Estimated by a model fitted to DFT

According to ML-estimated r²SCAN+rVV10, a cubic LaRh₂(100)/WC-type ZrTe(11-20) junction has a work of separation of 2.6 J/m².